amorphous 32.8Al2O3–36.1SiO2–15.6Ta2O5–15.6Y2O3 (mol%) by ML-DFT-r2SCAN (remark: a learned potential made the glass) → estimated Eg including tail states 4.09 eV
CaBiO2F (space group Cmcm, no. 63) by ML-DFT-r2SCAN (remark: without LO-TO splitting) → highest-frequency Γ mode without LO–TO splitting 587 cm⁻¹
Fe12Si6Rh (space group I41/acd) by ML-DFT-PBEsol → estimated VBM–CBM gap 0.00 eV
amorphous 90.1ZrO2–4.7Ta2O5–5.2BaO (mol%) by ML-r²SCAN with HSE06's shift (remark: a learned potential made the glass; this method failed a lab check) → estimated band gap energy by the Tauc method 5.01 eV
MoNbO4 (space group Cmcm, no. 63) by ML-r²SCAN+U, with HSE06's ε∞ → ε(0) 16.5
amorphous Pb30Se47Te23 by ML-r²SCAN+rVV10 (remark: a learned potential made the glass) → Young's modulus E 21.3 GPa
Fe4AsB4 (space group C2/m) by ML-DFT-r2SCAN → bulk elastic modulus 179 GPa
(120) La2Pd2Cu surface (space group I4/m, no. 87) by ML-DFT-r2SCAN → workfunction 2.87 eV
Ba3Ag4HgBr12 (space group P4/nmm, no. 129) by ML-r²SCAN+rVV10 → enthalpy of formation -1.34 eV/atom
Na6Hf6Ge2C3O25 (space group C2/c, no. 15) by ML-r²SCAN+rVV10 → enthalpy of formation -2.69 eV/atom
TiSb4Pd4 (space group I4/mmm, no. 139) by ML-r²SCAN, quasi-harmonic to first order → αV/3 at 300 K (r2SCAN) 13.1 ppm/°C
TaIr3(100)/trigonal SiO2(01-11) by ML-r²SCAN+rVV10 (remark: this method failed a lab check) → work of separation W_sep 2.29 J/m2
AlTaO4 (space group C2/m), N on O's site by ML-DFT-HSE06 (remark: further charges may be stable) → (0/+) charge transition level above the VBM 1.21 eV
Ba3GdLuSi6Te3S15 (space group R-3c) by ML-r²SCAN+rVV10 → estimated VBM–CBM gap 2.36 eV
SiO2 (space group P3221), C on Si's site by ML-DFT-HSE06 (remark: further charges may be stable) → (0/+) charge transition level above the VBM 1.08 eV
Er2Au9Ga3 (space group Cmcm, no. 63) by ML-DFT-r2SCAN → bulk elastic modulus 122 GPa
GdSi2/Ge(111) Schottky contact by ML-DFT-r2SCAN → areal energy density of the interface -0.35 J/m2
ThZr3O8 (space group I4mm, no. 107) by ML-DFT-r2SCAN (remark: without LO-TO splitting) → highest-frequency Γ mode without LO–TO splitting 710 cm⁻¹
(111) Ba2CaIn2O6 surface (space group I4/mmm, no. 139), from the bulk band edges by ML-DFT-r2SCAN → IP 3.97 eV
YZnGe (space group P213), (520) surface by ML-DFT-r2SCAN → surface energy γ 1.14 J/m2
NaCeY2S5 (space group P-421m, no. 113) by ML-r²SCAN+rVV10 → electron effective mass m* 0.66 m0
HfTeO5 (space group Cc), Te migration by the vacancy mechanism, charge: 2, path: the easiest by ML-HSE06 on a learned potential's paths → diffusion barrier 2.50 eV
InZrNb4 (space group I4/mcm, no. 140) by ML-DFT-r2SCAN → plasma energy 3.80 eV
(010) AgBS2 surface (space group P21, no. 4), from the bulk band edges by ML-DFT-HSE06 → IP 6.39 eV